{"compound": "GaN/amorphous Si0.9Al0.1O1.67N0.19 interface", "method": "ML-r²SCAN with hybrid band edges", "remark": "a learned potential made the glass; this method failed a lab check", "electron injection barrier [eV]": 3.8}
{"compound": "amorphous Sm0.7La0.3O1.5 on Si", "method": "ML-r²SCAN with hybrid band edges", "remark": "a learned potential made the glass; this method failed a lab check; 4f levels left out", "electron injection barrier [eV]": 1.6}
{"compound": "Ge/amorphous Si0.4Ge0.6O2 interface", "method": "ML-r²SCAN with hybrid band edges", "remark": "a learned potential made the glass; this method failed a lab check", "electron injection barrier [eV]": 2.5}
{"compound": "3C-SiC/amorphous Be0.4Mg0.6O interface", "method": "ML-r²SCAN with hybrid band edges", "remark": "a learned potential made the glass; this method failed a lab check", "electron injection barrier [eV]": 3.1}
{"compound": "4H-SiC/amorphous Hf0.7Nd0.3O1.85 interface", "method": "ML-r²SCAN with hybrid band edges", "remark": "a learned potential made the glass; this method failed a lab check; 4f levels left out", "electron injection barrier [eV]": 0.6}
{"compound": "MoS2 monolayer/amorphous Hf0.6Al0.4O1.8 interface", "method": "ML-r²SCAN with hybrid band edges", "remark": "a learned potential made the glass; this method failed a lab check", "electron injection barrier [eV]": 2.4}
{"compound": "GaN/amorphous Sc0.7Si0.3O0.91N0.39 interface", "method": "ML-r²SCAN with hybrid band edges", "remark": "a learned potential made the glass; this method failed a lab check", "electron injection barrier [eV]": 1.8}
{"compound": "GaN/amorphous P0.6Si0.4O2.3 interface", "method": "ML-r²SCAN with hybrid band edges", "remark": "a learned potential made the glass; this method failed a lab check", "electron injection barrier [eV]": 4.6}
{"compound": "MoTe2 monolayer/amorphous Lu2O3 interface", "method": "ML-r²SCAN with hybrid band edges", "remark": "a learned potential made the glass; this method failed a lab check", "electron injection barrier [eV]": 2.6}
{"compound": "amorphous Zn0.9Si0.1O1.1 on GaN", "method": "ML-r²SCAN with hybrid band edges", "remark": "a learned potential made the glass; this method failed a lab check", "electron injection barrier [eV]": -0.1}
{"compound": "SiGe/amorphous Al0.5B0.5O0.6N0.6 interface", "method": "ML-r²SCAN with hybrid band edges", "remark": "a learned potential made the glass; this method failed a lab check", "electron injection barrier [eV]": 2.5}
{"compound": "Si/amorphous P0.7B0.3O1.5 interface", "method": "ML-r²SCAN with hybrid band edges", "remark": "a learned potential made the glass; this method failed a lab check", "electron injection barrier [eV]": 4.0}